# Neural-network predictions for real and hypothetical materials (not first-principles results)

TlP2Cl (C2/m)
functional: ML-r2SCAN+rVV10 shifted to the HSE06 gap
direct optical absorption onset E_onset at 1 μm⁻¹: 2.04 eV

Mg₄NiBi (C2/c, no. 15)
functional: ML-r2SCAN meta-GGA
R at λ = 550 nm: 59.7 %